At the ML-r2SCAN+U level, BiSb2TiO8 (Cmmm) shows an interband ε2 (0.75 eV) of 2.54.
At the ML-r2SCAN level, a neutral Ag vacancy in BaAg2PbSe4 (I222) (Ag-rich) shows a unrelaxed formation energy of 0.510 eV.
According to ML-r2SCAN+U, LiCrTi(PO4)2 (P-1) has a lead of parallel spins over the best other order of -7 meV per magnetic atom.
According to ML-r2SCAN, K2Zn3(SeO3)4 (C2/c) has a cohesive energy of 3.77 eV/atom.
At the ML-r2SCAN level, Sc2PdIrGa4 (Amm2) shows a unscreened plasma energy of free electrons of 4.44 eV.
According to ML-r2SCAN, Mn10Zn3Cu14Pt15 (Cm) has a volume of 13.7 Å³/atom.
At the ML-r2SCAN+rVV10 level, Zn3MnSe4 (I-42m) (at 300 K) shows a tunnelling percent of conductivity of 1.4.
At the ML-r2SCAN level, V5W5Mo2 (C2/m) shows an elastic constant (C33) of 386 GPa.
According to ML-r2SCAN, HfMnZn2 (Pmn21) has a formation energy with spin-orbit coupling of -0.18 eV/atom.
At the ML-r2SCAN shifted to the HSE06 gap level, Al2SnO(AsO3)2 (R32) shows a refractive index at 589 nm (across c) of 1.88.
According to ML-r2SCAN, Cu5ScO4 (Cmc21) has a cohesive energy of 4.74 eV/atom.
According to ML-r2SCAN, pyrite-type zinc disulfide has a highest phonon frequency of 490 cm-1.